{"formula": "TaGaBa₄O₈", "sg": "Cmmm", "case": "(010) surface, from the bulk band edges", "xc": "ML-r2SCAN", "ionisation energy [eV]": 3.43}
{"formula": "amorphous S-Ga-Ge-Sb (32 at.% Ga, 26 at.% Ge and 7 at.% Sb, balance S)", "xc": "ML-HSE06", "remark": "a learned potential made the glass", "estimated band gap E_g excluding band-tail states [eV]": 1.95}
{"formula": "CuCdVO4", "sg": "Cmcm", "case": "(112) surface", "xc": "ML-r2SCAN", "surface energy σ [J m⁻²]": 0.61}
{"formula": "NiHfF₆", "sg": "P2/c", "case": "Be dopant on a F site (Be_{F})", "xc": "ML-HSE06", "remark": "further charges may be stable", "trap level E_t − E_v (1-/0) [eV]": 5.18}
{"formula": "Cu₄VCs₆Br₁₃", "sg": "Pnma", "xc": "ML-r²SCAN+rVV10", "formation energy [eV per atom]": -1.38}
{"formula": "tetragonal ZnAl₂Te₄(100) on top of cubic ZnSe(110)", "xc": "ML-r²SCAN+rVV10 with HSE06 band edges", "hole barrier from ZnAl₂Te₄ into ZnSe [eV]": -0.10}
{"formula": "Sb₂O₅", "sg": "Fm3̄m", "xc": "ML-HSEsol", "formation energy [eV per atom]": -1.25}
{"formula": "hexagonal YGa₂(101̄1) deposited on cubic ZnSe(110)", "xc": "ML-r²SCAN+rVV10 with HSE06 band edges", "remark": "this method failed a lab check", "Schottky barrier height for electrons [eV]": 0.62}
{"formula": "Cd₆Zn₉Dy₄Te₃I₃₀", "sg": "P1", "xc": "ML-r²SCAN+rVV10", "modulus of elasticity in shear [GPa]": 7.3}
{"formula": "NbHf₂Ba₃KO₁₀", "sg": "Amm2", "xc": "ML-HSE06", "estimated E_g [eV]": 3.92}
{"formula": "BiNdBa", "sg": "I4/mmm", "xc": "ML-r²SCAN+rVV10", "bulk modulus [GPa]": 34.2}
{"formula": "Re₂W₅O₂₂", "sg": "Cmc2₁", "case": "(112) surface", "xc": "ML-r²SCAN+U", "surface energy σ [J m⁻²]": 0.53}
{"formula": "AgGa₂O₆Sb", "sg": "C2/c", "xc": "ML-r2SCAN", "estimated E_g [eV]": 1.17}
{"formula": "amorphous Al₂O₃ with a crystalline La metal gate, interfacial oxygen 2 nm⁻²", "xc": "ML-r2SCAN", "remark": "a learned potential made the glass", "ideal work of separation with unrelaxed surfaces [J m⁻²]": 3.46}
{"formula": "SrLaAsSe", "sg": "R3m", "case": "As on Se's site", "xc": "ML-r²SCAN+rVV10 with HSE06 band edges", "remark": "further charges may be stable", "trap level E_t − E_v (1-/0) [eV]": 0.03}
{"formula": "amorphous Te75W15Hf10 oxide", "xc": "ML-r²SCAN with HSE06's shift", "remark": "a learned potential made the glass; this method failed a lab check", "estimated E_g (Tauc) [eV]": 3.59}
{"formula": "SnAl₂Na₂As₄", "sg": "P4̄2₁m", "xc": "ML-r²SCAN+rVV10", "formation energy [eV per atom]": -0.49}
{"formula": "AlN(0001) contacted by V₅Si₃", "xc": "ML-r²SCAN with HSE06 band edges", "remark": "this method failed a lab check", "Schottky barrier height for electrons [eV]": 2.40}
{"formula": "Al₀.₆₈₇₅Ga₀.₃₁₂₅As₀.₂₅P₀.₆₂₅Sb₀.₁₂₅/InₓGa₁₋ₓP (x = 0.125) interface, (110) orientation, at the in-plane lattice constant of GaP", "xc": "ML-HSE06 with spin–orbit coupling", "remark": "this method failed a lab check", "hole barrier from Al₀.₆₈₇₅Ga₀.₃₁₂₅As₀.₂₅P₀.₆₂₅Sb₀.₁₂₅ into In₀.₁₂₅Ga₀.₈₇₅P [eV]": 0.24}
{"formula": "CuPd₂Ge", "sg": "Cmcm", "case": "(001) surface", "xc": "ML-r2SCAN", "E_vac − E_F [eV]": 4.63}
{"formula": "amorphous Se-Si-Te (28 at.% Si and 18 at.% Te, balance Se)", "xc": "an ML model of a learned potential", "dens. [g/cm3]": 3.49}
{"formula": "Re₄Ti", "sg": "C2/m", "case": "(112̄) surface", "xc": "ML-r2SCAN", "surface energy σ [J m⁻²]": 3.14}
{"formula": "RhP3O9", "sg": "P-1", "case": "(111) surface", "xc": "ML-r2SCAN", "ionisation energy [eV]": 7.05}
{"formula": "Sb(0001) on YF3(010) (β-YF3 structure)", "xc": "ML-r²SCAN+rVV10", "remark": "this method failed a lab check", "ideal work of separation (W_sep) [J m⁻²]": 0.21}
{"formula": "Nd₂UO₆", "sg": "P6₃/mmc", "case": "absolute temperature 300 K", "xc": "ML-r²SCAN+rVV10", "phonon thermal conductivity of the isotopically pure crystal [W m⁻¹ K⁻¹]": 6.9}
{"formula": "amorphous SiO₂ with a Nb₃Cu metal gate", "xc": "ML-r2SCAN", "remark": "a learned potential made the glass; this method failed a lab check", "effective workfunction Φ_eff [eV]": 4.00}
{"formula": "FeTlCl₆", "sg": "Pm3̄n", "xc": "ML-HSE06", "estimated E_g [eV]": 2.31}
{"formula": "Pd2W2Mg7", "sg": "Pma2", "xc": "ML-r2SCAN", "formation energy [eV per atom]": -0.12}
{"formula": "interface between Be(0001) and Zr-terminated Zr₂SnC(0001)", "xc": "ML-r²SCAN+rVV10", "remark": "this method failed a lab check", "ideal work of separation (W_sep) [J m⁻²]": 4.05}
{"formula": "NiBeGe₂O₆", "sg": "P2₁/c", "xc": "ML-r²SCAN+U", "formation energy [eV per atom]": -1.98}
{"formula": "amorphous Al₂₆Si₁₂.₆Ba₃.₄O₃₈.₉N₁₉.₁", "xc": "ML-r²SCAN with HSE06's shift", "remark": "a learned potential made the glass; this method failed a lab check", "estimated E_g (Tauc) [eV]": 4.94}
{"formula": "NiTeS₂O₈", "sg": "C2/m", "xc": "ML-r²SCAN+rVV10", "estimated E_g [eV]": 2.03}